Values estimated by a neural network for known or invented materials:

Crystal & Space group & Theory & Im ε_inter at ħω = 5 eV \\
\hline
Ta₄MgSe₈ & P6₃/mmc & ML-DFT (r2SCAN) & 11.7 \\
NiGa₂Mg₃Sm₃ & Amm2 & ML-DFT (r2SCAN) & 6.43 \\
AlOs₃La₃ & Cmcm & ML-DFT (r2SCAN) & 8.5 \\
Ir2ZnC & R-3m & ML-DFT (r2SCAN) & 9.7 \\
Al₃AuPt₂Zr₃ & P6̄2m & ML-DFT (r2SCAN) & 10.5 \\
Ga₂InPt₈ & C2/m & ML-DFT (r2SCAN) & 6.62 \\
PtIrZn & Pmmn & ML-DFT (r2SCAN) & 6.73 \\
Rh₃WSc₄ & P4/mmm & ML-DFT (r2SCAN) & 12.7 \\
Cr₃Pt₄Ba₂Sb & P4̄m2 & ML-DFT (r2SCAN) & 7.26 \\
Zn₂V & I4/mmm & ML-DFT (r2SCAN) & 8.01 \\
NiSn₂Nb₈ & C2/m & ML-DFT (r2SCAN) & 12.1 \\
Ca2Pt5Si & Pbam & ML-DFT (r2SCAN) & 6.50 \\
Cu₂Fe₇ & Fmmm & ML-DFT (r2SCAN) & 5.85 \\
MoSnSi4 & P4/mmm & ML-DFT (r2SCAN) & 16.6 \\
Ta₃HfGe₂ & Fmm2 & ML-DFT (r2SCAN) & 11.3 \\
Pd₇Ge₂Te & I4/mmm & ML-DFT (r2SCAN) & 6.21 \\
AlPt₆Ta & P4/mmm & ML-DFT (r2SCAN) & 8.6 \\
Mn₃W₂Ge & P6₃/mmc & ML-DFT (r2SCAN) & 12.5 \\
Ir₆YK₃O₁₉ & R3 & ML-r2SCAN+rVV10 & 2.53 \\
CoZn₆Nb₂Tb₂CaSi₃ & Ama2 & ML-DFT (r2SCAN) & 9.2 \\
Y₂Si₄IrPdPt₂ & Cm & ML-DFT (r2SCAN) & 8.20 \\
NbV7Mo7Ir7Au2 & P3m1 & ML-DFT (r2SCAN) & 13.0 \\
MoTiSi₂ & P2₁/m & ML-DFT (r2SCAN) & 13.1 \\
AgZn₁₁Sc₂Y₆ & P4/mmm & ML-DFT (r2SCAN) & 6.16 \\
NiCu7 & Fm-3m & ML-DFT (r2SCAN) & 5.76 \\
BiS4Te2Se & P2/m & ML-r2SCAN+rVV10 & 5.22 \\
InSr₃Ba & P2₁/c & ML-DFT (r2SCAN) & 2.25 \\
Au₄YGe₂ & Cmmm & ML-DFT (r2SCAN) & 6.46 \\
BaCa4Au5 & P4/mmm & ML-DFT (r2SCAN) & 5.28 \\
Fe₄Pd₂CaSr & Amm2 & ML-DFT (r2SCAN) & 4.52 \\
NiZn₂Hf₃ & P4/mmm & ML-DFT (r2SCAN) & 9.0 \\
AlCuZr₂ & I4/mmm & ML-DFT (r2SCAN) & 8.9 \\